Estimates from a network trained on simulations for real and hypothetical materials.

ML-r2SCAN+rVV10 with HSE06 band edges run on orthorhombic Sb2S3 (100) grown on cubic HfO2 (111), coincidence cell 2 finished: hole barrier from Sb2S3 into HfO2 = 1.9 eV
ML-r2SCAN+rVV10 with HSE06 band edges run on orthorhombic Ag2BaSnSe4 (001) grown on cubic GeTe (110) finished: hole barrier from Ag2BaSnSe4 into GeTe = -0.2 eV
ML-r2SCAN+rVV10 with HSE06 band edges run on orthorhombic Zn2SnO4 (010) [spinel (110)] grown on tetragonal CuInS2 (110) finished: hole barrier from Zn2SnO4 into CuInS2 = -1.6 eV
ML-r2SCAN+rVV10 with HSE06 band edges run on trigonal HfSe2 (0001) grown on cubic Ca3PN (110) finished: hole barrier from HfSe2 into Ca3PN = -0.8 eV
ML-r2SCAN+rVV10 with HSE06 band edges run on cubic SiC2N4 (111) grown on orthorhombic AlGaN2 (100) [wurtzite (11-20)] finished: hole barrier from SiC2N4 into AlGaN2 = -0.5 eV
ML-r2SCAN+rVV10 with HSE06 band edges run on orthorhombic BaPdS2 (110) grown on tetragonal Nd2O2Te (101) (remark: 4f levels left out) finished: hole barrier from BaPdS2 into Nd2O2Te = -0.6 eV
ML-r2SCAN+rVV10 with HSE06 band edges run on hexagonal BeO (10-10) grown on hexagonal CuAlO2 (10-10) finished: hole barrier from BeO into CuAlO2 = -2.5 eV
ML-r2SCAN+rVV10 with HSE06 band edges run on tetragonal CdGeAs2 (101) grown on cubic La2Hf2O7 (110) finished: hole barrier from CdGeAs2 into La2Hf2O7 = 2.8 eV
ML-r2SCAN+rVV10 with HSE06 band edges run on SiO2 (100) [I-42d] grown on orthorhombic Sb2Se3 (100) finished: hole barrier from SiO2 into Sb2Se3 = -3.7 eV
ML-r2SCAN+rVV10 with HSE06 band edges run on Fm-3m AgBr(100) on P21/m ZrS3(001) finished: hole barrier from AgBr into ZrS3 = 1.1 eV
ML-r2SCAN+rVV10 with HSE06 band edges run on orthorhombic Ag2GeS3 (110) grown on tetragonal Li2CN2 (101) finished: hole barrier from Ag2GeS3 into Li2CN2 = 0.7 eV
ML-r2SCAN+rVV10 with HSE06 band edges run on Pa-3 RuTe2(110) on P-3m1 HfTe2(0001), fit 2 finished: hole barrier from RuTe2 into HfTe2 = -0.5 eV
ML-r2SCAN+rVV10 with HSE06 band edges run on cubic Na2S (110) grown on hexagonal MoS2 (0001) finished: hole barrier from Na2S into MoS2 = -0.1 eV
ML-r2SCAN+rVV10 with HSE06 band edges run on P42/mnm RuIn3(101) on F-43m BN(110) finished: hole barrier from RuIn3 into BN = 2.9 eV
ML-r2SCAN+rVV10 with HSE06 band edges run on hexagonal BN (0001) grown on tetragonal LaCuOS (001) finished: hole barrier from BN into LaCuOS = -2.6 eV
ML-r2SCAN+rVV10 with HSE06 band edges run on rhombohedral TlSbTe2 (10-14) grown on cubic Rb2Se (110) finished: hole barrier from TlSbTe2 into Rb2Se = 1.3 eV